Surrogate-model predictions

Within ML-estimated r2SCAN+rVV10, P3221 SiO2(01-11) on Pm-3m CsAu(110) is found to have a work of separation of 1.1 J/m². Within ML-estimated r2SCAN+rVV10, the tetragonal CoPt(001)/cubic gallium nitride (110) interface (remark: this method failed a lab check: work of separation) is found to have a work of separation of 2.6 J/m². P-3m1 MgCl2(0001) on Fm-3m KCl(100) was studied in ML-estimated r2SCAN+rVV10, where its work of separation equals 0.2 J/m². Pnma NiSi(001) on Pm-3m YAg(100) was studied in ML-estimated r2SCAN+rVV10, where its work of separation equals 3.8 J/m². Within ML-estimated r2SCAN+rVV10, the t-HfO2(100)/cubic zinc sulfide (100) interface is found to have a work of separation of 1.2 J/m². the β-Co(111)/hexagonal strontium(0001) interface was studied in ML-estimated r2SCAN+rVV10, where its work of separation equals 2.2 J/m². Within ML-estimated r2SCAN+rVV10, the tetragonal iron platinum (001)/zircon-type hafnium silicate (101) interface (remark: this method failed a lab check: work of separation) is found to have a work of separation of 1.7 J/m². Within ML-estimated r2SCAN+rVV10, Pm-3m HfRu(100) on Pm-3m ErMg(100) is found to have a work of separation of 3.8 J/m². the hexagonal lanthanum(0001)/monoclinic lanthanum niobate (110) interface was studied in ML-estimated r2SCAN+rVV10 (remark: this method failed a lab check: work of separation), where its work of separation equals 1.2 J/m². Within ML-estimated r2SCAN+rVV10, Im-3m Fe(100) on Cmcm NiB(111) is found to have a work of separation of 4.6 J/m². Within ML-estimated r2SCAN+rVV10, the inverse perovskite Ti3AlN(100)/CuAu-type NbIr(101) interface is found to have a work of separation of 3.8 J/m². the B2 TmTl(110)/orthorhombic dicalcium silicide (011) interface was studied in ML-estimated r2SCAN+rVV10 (remark: this method failed a lab check: work of separation), where its work of separation equals 1.4 J/m². the MgCu2-type NdPt2(110)/rhombohedral bismuth ferrite (11-20) interface was studied in ML-estimated r2SCAN+rVV10 (remark: this method failed a lab check: work of separation), where its work of separation equals 3.1 J/m². the cubic AuZn(100)/B2 LiTl(100) interface was studied in ML-estimated r2SCAN+rVV10, where its work of separation equals 2 J/m². the 4H silicon carbide (0001)B/rhombohedral NaRhO2(0001) interface was studied in ML-estimated r2SCAN+rVV10, where its work of separation equals 1.9 J/m². the cubic V3Sb(100)/cubic aluminum phosphide (100) interface was studied in ML-estimated r2SCAN+rVV10 (remark: this method failed a lab check: work of separation), where its work of separation equals 3 J/m².